Approximate values from a learned model for real and hypothetical materials (not first-principles results):

- Co₃Ni₃GeMoPd₄ [Imm2]: ML-r2SCAN bulk elastic modulus 200 GPa
- Na₆Ta₂Zn [R-3m]: ML-r2SCAN bulk elastic modulus 16.2 GPa
- Ba₃Ca₃Te₄ [Amm2]: ML-r2SCAN bulk elastic modulus 29.8 GPa
- Sc₂Be₁₆GaFe₁₆ [Ibca]: ML-r2SCAN bulk elastic modulus 139 GPa
- YTi₄MnO₉ [I222]: ML-r2SCAN+U bulk elastic modulus 163 GPa
- Bi₂Zr₆O₁₅ [Pc]: ML-r2SCAN bulk elastic modulus 137 GPa
- NdMnSi [Pmn21]: ML-r2SCAN bulk elastic modulus 74 GPa
- SnW2O8 [P3m1]: ML-r2SCAN bulk elastic modulus 48.2 GPa
- HfCu₄Ni₂Sb₄ [I4/mmm]: ML-r2SCAN bulk elastic modulus 109 GPa
- Nb₅Ru₄B [P-1]: ML-r2SCAN bulk elastic modulus 243 GPa
- TiTa₃N₄ [P-6m2]: ML-r2SCAN bulk elastic modulus 339 GPa
- Mg₁₄NiCoO₁₆ [P4/mmm]: ML-r2SCAN+U bulk elastic modulus 172 GPa